Mn-Ag-Au-Al compound MnAgAu4Al2 [Pmm2, no. 25] by ML-DFT-r2SCAN -> compression modulus 128 GPa
CdS0.9375Te0.0625/In0.1875Al0.8125As0.6875Sb0.3125 on InP(001) by ML-HSE06+SOC (remark: this method failed a lab check) -> VBO (CdS0.9375Te0.0625 − In0.1875Al0.8125As0.6875Sb0.3125) -1.2 eV
AlTiO3F [P-6m2] by ML-DFT-r2SCAN (remark: without LO-TO splitting) -> highest-frequency Γ mode without LO–TO splitting 845 1/cm
Pt (111)/CuAl2-type Ta2Si (101) stack by ML-r²SCAN+rVV10 (remark: this method failed a lab check) -> ideal work of separation (W_sep) 5.3 J m⁻²
lanthanum yttrium rhodium oxide La2YRhO6 [P21/c, no. 14] by ML-DFT-r2SCAN -> average electron effective mass 1.5 m₀
V2OBr3 [I-43m, no. 217] by ML-r²SCAN+U (remark: without LO-TO splitting) -> highest-frequency Γ mode without LO–TO splitting 491 1/cm
iridium platinum germanide Ir2Pt3Ge2 [Ibam, no. 72], (121)-oriented surface by ML-DFT-r2SCAN -> work function Φ 5.1 eV
α-FeSi2 on Ge(110) by ML-DFT-r2SCAN -> areal energy density of the interface 1.6 J m⁻²
In0.125Ga0.875As0.9375Sb0.0625/In0.0625Ga0.9375As on In0.875Al0.125As(001) by ML-HSE06+SOC (remark: this method failed a lab check) -> VBO (In0.125Ga0.875As0.9375Sb0.0625 − In0.0625Ga0.9375As) 0.0 eV
aluminum tantalum niobium oxide Al8TaNb7O32 [P2, no. 3] by ML-DFT-r2SCAN -> compression modulus 227 GPa
two-layer InNiSe3 by ML-r²SCAN+rVV10 (remark: this method failed a lab check) -> interfacial work of separation 0.38 J m⁻²
P63/mmc Mg (0001)/R-3m CuGaO2 (01-12) interface by ML-r²SCAN+rVV10 with HSE06 band edges (remark: this method failed a lab check) -> electron barrier height 0.6 eV
Ti4TaGaAl2 [Pmmm] by ML-DFT-r2SCAN -> formation energy -0.4 eV/atom
β-Al0.25In0.25Ga1.5O3/β-In0.25Ga1.75O3 on β-Al0.25Ga1.75O3(010) by an ML model of a dielectric-dependent hybrid+SOC (remark: this method failed a lab check) -> VBO (β-Al0.25In0.25Ga1.5O3 − β-In0.25Ga1.75O3) 0.0 eV
Y3GePb3O13 [C2221], (201) surface, from the bulk band edges by ML-r²SCAN+U -> ionization energy 6.6 eV
Ti6PtGa2 [P-62m] by ML-DFT-r2SCAN -> unscreened plasma frequency 2.5 eV
film of F-43m GaAs (110) on P-421m BaTe3 (001) by ML-r²SCAN+rVV10 with HSE06 band edges -> VBO (GaAs − BaTe3) 0.8 eV
glassy (SiO2)0.851(La2O3)0.08(K2O)0.069 by ML-r²SCAN+rVV10 (remark: a learned potential made the glass) -> Young's modulus (Y) 56 GPa
Al-Sc compound Al4Sc [I41/a, no. 88] by ML-DFT-r2SCAN -> unscreened plasma frequency 5.2 eV
Ti3AlS2 [R-3], Al migration by the vacancy mechanism, path: the easiest by ML-r²SCAN on a learned potential's paths -> migration energy 1.1 eV
ZnNi2B6F24 [Fdd2, no. 43] by ML-r²SCAN+U+rVV10 and HSE06 -> total (electronic + ionic) dielectric constant 3.8
Ge2Sb3 [P-3, no. 147], (0001)-oriented surface by ML-DFT-r2SCAN -> E_surf 0.1 J m⁻²
Ba3Cu2Mo4O16 [P-1] by ML-r²SCAN+U -> predicted E_gap 1.7 eV
P4/mmm MnPt (110)/C2/c Y2GeO5 (20-1) interface by ML-r²SCAN+rVV10 with HSE06 band edges (remark: this method failed a lab check) -> electron barrier height 2.1 eV
GaN/In0.1875Ga0.8125N on Al0.1875Ga0.8125N(0001) by ML-HSE06+SOC (remark: this method failed a lab check) -> VBO (GaN − In0.1875Ga0.8125N) -0.2 eV
F-43m GaN (110) with an I-42d MgGeP2 (110) overlayer by ML-r²SCAN+rVV10 (remark: this method failed a lab check) -> separation work 1.7 J m⁻²
Pt(NO3)2·2H2O [P21/c, no. 14] by ML-r²SCAN+rVV10 -> hole effective mass 6 m₀
hafnium zirconium copper nitride Hf5Zr5CuN8 [Cmcm, no. 63] by ML-DFT-r2SCAN -> shear elastic modulus 138 GPa
NbIrP8F24 [R3m, no. 160], (11-20)-oriented surface by ML-r²SCAN+rVV10 -> ionization energy 6.1 eV
glassy (In2O3)0.571(Ga2O3)0.214(ZnO)0.214 by ML-r²SCAN+rVV10 (remark: a learned potential made the glass) -> material density 6.4 g/cm³
KScO2 [R-3m], interstitial Sc by ML-DFT-HSE06 (remark: further charges may be stable) -> (+/0) thermodynamic transition level above the valence band edge 5.0 eV
Fe-Co-Ru compound Fe2Co9Ru [P-3m1, no. 164] by ML-DFT-r2SCAN -> electron-phonon resistivity at 300 K 12 μΩ cm